Estimates from a network trained on simulations for real and hypothetical materials

crystal  space group  functional  result
AlInP6N12  P1  ML-r²SCAN+rVV10  density 3.9 g/cm³
C₁₂H₂₂Se₂Si₂  P-1, No. 2  ML-r²SCAN+rVV10 shifted to the HSE06 gap  refractive index at long wavelengths 1.8
Cs₂O₇STc₂  P6₃/m, No. 176  ML-r²SCAN with spin–orbit coupling  valence spin splitting coefficient α 0.000 eV Å
HfNNb₄Sn₂  P-3m1, No. 164  ML-r2SCAN meta-GGA  states at Fermi level 0.54 per eV per atom